# A fitted model's guesses for possibly hypothetical materials (not simulated directly)

[ML-r2SCAN+SOC] ordered RbGa0.5Al0.5Te2 in I-4: conduction spin splitting = 0.2 meV
[ML-r2SCAN meta-GGA] Rb2SrCdAs2 in R-3: magnetic moment = 0.000 μB/atom
[ML-r2SCAN+rVV10 shifted to the HSE06 gap] Fr2K10Ba5Sb3Cl13 in C2: birefringence at long wavelengths = 0.058
[ML-r2SCAN+U] SrFe4(PO4)4 in P1: estimated gap slope with log volume = 0.58 eV
[ML-r2SCAN meta-GGA] Mg3Sb2 in Ia-3: ionic permittivity = 4.21
[ML-r2SCAN meta-GGA] BaP in P-6m2: r2SCAN gap without the coupling = 0.68 eV
[ML-r2SCAN shifted to the HSE06 gap] AuTiO4 in P31: refractive index at 589 nm = 3.21
[ML-r2SCAN meta-GGA] Sc2RhAu in P4/mmm: reflectance (dip in reflectance) = 27.5 %
[ML-r2SCAN meta-GGA] La2Co2Ga in Immm: absorption of a small sphere in water (400 to 700 nm) = 14.2 μm²/μm³
[ML-r2SCAN+rVV10 shifted to the HSE06 gap] SnAs4Se8 in F-43m: onset of direct absorption at 10 per μm = 1.77 eV
[ML-r2SCAN+rVV10 and r2SCAN] Na2Se2 in P-62m: largest longitudinal d = 1.3 pC/N
[ML-r2SCAN meta-GGA] Ta33Ni7In8 in I4/mcm: magnetic moment = 0.000 μB/atom